At the ML-r2SCAN with hybrid band edges level, the a-Ge0.9Al0.1O1.95/1L-MoTe2 heterojunction (remark: a learned potential made the glass; this method failed a lab check) shows a conduction-edge offset (Ge0.9Al0.1O1.95 relative to MoTe2) of 0.16 eV.
At the ML-r2SCAN with hybrid band edges level, the a-Si0.7Ga0.3O1.85/InGaAs2 heterojunction (remark: a learned potential made the glass; this method failed a lab check) shows a conduction-edge offset (Si0.7Ga0.3O1.85 relative to InGaAs2) of 3.26 eV.
According to ML-r2SCAN with hybrid band edges, the a-Ti0.9Ba0.1O1.63N0.18/4H-SiC heterojunction (remark: a learned potential made the glass; this method failed a lab check) has a conduction-edge offset (Ti0.9Ba0.1O1.63N0.18 relative to 4H-SiC) of -0.54 eV.
According to ML-r2SCAN with hybrid band edges, the a-Y0.9B0.1O1.5/4H-SiC heterojunction (remark: a learned potential made the glass; this method failed a lab check) has a conduction-edge offset (Y0.9B0.1O1.5 relative to 4H-SiC) of 0.15 eV.
At the ML-r2SCAN with hybrid band edges level, the a-N2O3/InAlAs2 heterojunction (remark: a learned potential made the glass; this method failed a lab check) shows a conduction-edge offset (N2O3 relative to InAlAs2) of 1.92 eV.
According to ML-r2SCAN with hybrid band edges, the a-Si0.6Sr0.4O1.6/1L-WSe2 heterojunction (remark: a learned potential made the glass; this method failed a lab check) has a conduction-edge offset (Si0.6Sr0.4O1.6 relative to WSe2) of 2.51 eV.
According to ML-r2SCAN with hybrid band edges, the a-HoLuO3/In2AsP heterojunction (remark: a learned potential made the glass; this method failed a lab check; 4f levels left out) has a conduction-edge offset (HoLuO3 relative to In2AsP) of 2.71 eV.
According to ML-r2SCAN with hybrid band edges, amorphous Si0.7B0.3O1.85 on GaN (remark: a learned potential made the glass; this method failed a lab check) has a conduction-edge offset (Si0.7B0.3O1.85 relative to GaN) of 4.30 eV.